Approximate values: calculated results with some random noise added.

Question: For N$_{\mathrm{O}}$-v$_{\mathrm{Al}}$ in rhombohedral LaAlO$_{3}$ (remark: the host may rearrange around N_O–v_Al(+4)), what is the metastable E$_{CBM}$ - E(4+/3+) in approximate HSE06? Answer: 3.59 eV.
Evaluating the energy to transfer the dopant from the In$_{0.5}$Al$_{0.5}$As interior to the interface for O replacing As at the interface between In$_{0.5}$Al$_{0.5}$As and the In$_{0.5}$Ga$_{0.5}$As(001) substrate (1.44×10¹⁴ per cm²) with approximate HSE06 gives 0.0 eV.
Applied to an AlGaP (Al content 50%)/GaAsP (P content 50%) heterostructure on Al$_{0.5}$Ga$_{0.5}$P(001), approximate HSE06 with spin–orbit coupling gives the conduction band lineup (GaAs$_{0.5}$P$_{0.5}$ measured from Al$_{0.5}$Ga$_{0.5}$P) as about 0.0 eV.
Approximate HSE06 predicts the E$_{CBM}$ - E(2+/0) for S$_{\mathrm{As}}$-v$_{\mathrm{As}}$ in CuAu-I ordered In$_{0.5}$Ga$_{0.5}$As (an ordered alloy) to be about 0.30 eV.
In the case of Al$_{\mathrm{Si}}$-Ge$_{\mathrm{Si}}$ in quartz (SiO$_{2}$) (#154), the complex binding energy (neutral defects, positive means attraction) from approximate HSE06 is 0.44 eV.
If approximate r2SCAN is used for phosphorus diffusing interstitially in monoclinic HfO$_{2}$ (q=+5), the resulting ΔE$_{m}$ for migration in the (1 0 0) plane is 2.09 eV.
Approximate HSE06 | S on N's site next to S on N's site in wurtzite AlN (P63mc) | E(2+/+) - E$_{VBM}$ | about 4.71 eV
[approximate r2SCAN] The complex binding energy ((C$_{\mathrm{O}}$–Ta$_{\mathrm{Zr}}$)[5+] from C$_{\mathrm{O}}$[4+] + Ta$_{\mathrm{Zr}}$[+], positive means attraction) for C$_{\mathrm{O}}$-Ta$_{\mathrm{Zr}}$ in m-ZrO$_{2}$ (remark: the host may rearrange around C_O(+4)) is about -0.54 eV.
For the complex binding energy ((O$_{\mathrm{As}}$–Sn$_{\mathrm{Ga}}$)[2+] from O$_{\mathrm{As}}$[+] + Sn$_{\mathrm{Ga}}$[+], positive means attraction) of O$_{\mathrm{As}}$-Sn$_{\mathrm{Ga}}$ in zinc-blende GaAs (#216), approximate HSE06 yields about -0.3 eV.
The minimum computed energy of the pair at 4.67 Å relative to the pair at its shortest separation (total charge -3) obtained with approximate r2SCAN for F$_{\mathrm{O}}$-v$_{\mathrm{Sn}}$ in tetragonal rutile SnO$_{2}$ (remark: F_O–v_Sn can rearrange into a lower defect) is 1.33 eV.
The table lists the approximate HSE06 E(3+/+) - E$_{VBM}$ for Y$_{\mathrm{Sn}}$-v$_{\mathrm{O}}$ in α-SnO (remark: Y_Sn–v_O(+3) has rearranged away from the named sites; Y_Sn–v_O(+1) has rearranged away from the named sites) as 0.12 eV.
[approximate r2SCAN+rVV10] The W$_{ad}$ (unrelaxed) for BiOBr monolayer contacted by CoSi$_{2}$(111) is 0.10 J m⁻².
Going by approximate r2SCAN, the dopant segregation energy (interface minus Ge bulk) for indium occupying the germanium site at the interface of GaAs grown on (001)-oriented germanium (0.78×10¹⁴ per cm²) should be -0.66 eV.
